Estimated by a model fitted to DFT

At the ML-estimated r2SCAN level, vacancy-mediated F_O (V_O partner) [+1] in TiO2 in P42/mnm (rutile) shows a migration barrier of 1.86 eV.

At the ML-HSE06 level, La migration by the interstitial mechanism in Sc2O3 in Ia-3 (bixbyite, charge +3) shows a long-range migration barrier of 2.32 eV.

At the ML-estimated r2SCAN level, vacancy-mediated I_C (V_C partner) with charge -1 in SiC in F-43m (3C) shows a diffusion barrier of 4.87 eV.

According to estimated HSE06, Ru_i(+2) in silicon has an energy barrier for diffusion (excluding formation) of 1.44 eV.

At the ML-r2SCAN level, the interstitial Al atom with charge +1 in InGaAs2 (ordered zinc-blende) shows a migration energy of 0.95 eV.

At the ML-estimated r2SCAN level, Zr on interstitial sites in charge state +2 in La2O3 (hexagonal) shows a migration energy of 1.59 eV.

At the estimated r2SCAN level, Be on Cd moving with a neighbouring V_Cd with charge -2 in CdTe (zinc-blende) shows a migration barrier of 1.66 eV.

According to ML-predicted r2SCAN, interstitial Bi atoms with charge +1 in HfO2 (polar orthorhombic) has a migration barrier of 1.53 eV.

According to ML-predicted r2SCAN, the -1 state of Br atom at an interstitial site in zinc-blende ZnTe has an energy barrier for diffusion (excluding formation) of 1 eV.

According to ML-estimated HSE06, vacancy-mediated Cl_O (V_O partner) in the +1 charge state in rock-salt MgO has a migration barrier of 4.88 eV.

At the ML-r2SCAN level, Cl substituting O and migrating via a O vacancy carrying total charge -1 in Y2O3 in Ia-3 (bixbyite) shows a diffusion barrier of 2.96 eV.

At the estimated r2SCAN level, Zr in interstitial configuration in charge state +2 in garnet Y3Al5O12 shows a migration barrier of 1.43 eV.

At the ML-estimated r2SCAN level, Cr_C–V_C pair in TaC in Fm-3m (rock-salt) shows a migration barrier of 4.33 eV.

According to ML-HSE06, interstitial Ni diffusion in C in Fd-3m (diamond-cubic, charge +2) has a migration barrier of 1.09 eV.

According to ML-HSE06, Zr atom at an interstitial site in charge state +4 in wurtzite GaN has a migration barrier of 1.76 eV.

According to ML-estimated HSE06, H(i) in the +1 charge state in BAs in F-43m (zinc-blende) has a rate-limiting migration barrier of 0.64 eV.

According to ML-predicted HSE06, Hf interstitial in charge state +4 in YF3 (orthorhombic) has a kinetic barrier to long-range diffusion of 2.3 eV.

At the estimated r2SCAN level, Co(i) carrying total charge +2 in α-Al2O3 shows a migration barrier of 3.2 eV.

According to ML-predicted r2SCAN, the -1 state of interstitial As atoms in YOF (rhombohedral) has a rate-limiting migration barrier of 1.19 eV.

According to ML-predicted r2SCAN, Ti_int in charge state +2 in ZnSe in F-43m (zinc-blende) has an activation energy for migration of 1.21 eV.

According to surrogate HSE06, diffusing Pd interstitials [+3] in ZnO (wurtzite) has a migration barrier of 0.9 eV.

At the ML-estimated r2SCAN level, vacancy-mediated As_Al (V_Al partner) in Al (fcc) shows a diffusion barrier of 0.91 eV.

According to ML-predicted r2SCAN, interstitial iron diffusion in ZrO2 in P42/nmc (tetragonal, charge +1) has a migration energy of 2 eV.

According to ML-predicted HSE06, Au(i) carrying total charge +1 in AlAs (zinc-blende) has a migration barrier of 0.48 eV.

At the ML-estimated HSE06 level, the +3 state of interstitially diffusing Bi in MoS2 (bulk 2H) shows a kinetic barrier to long-range diffusion of 1.56 eV.

According to ML-predicted HSE06, migration of interstitial aluminum in InP in F-43m (zinc-blende, charge +3) has a hopping barrier for long-range diffusion of 1.45 eV.

At the ML-r2SCAN level, migration of interstitial Cr in GaAs in F-43m (zinc-blende, charge +2) shows a hopping barrier for long-range diffusion of 0.69 eV.

According to ML-r2SCAN, interstitial N with charge +5 in SnO2 (rutile) has an activation energy for migration of 1.11 eV.

At the ML-estimated r2SCAN level, the +1 state of Br in interstitial configuration in BN (zinc-blende) shows a migration barrier of 2.75 eV.

At the ML-r2SCAN level, vacancy-assisted N on O sites (with V_O) in charge state 0 in ZrSiO4 (zircon-type) shows a kinetic barrier to long-range diffusion of 3.26 eV.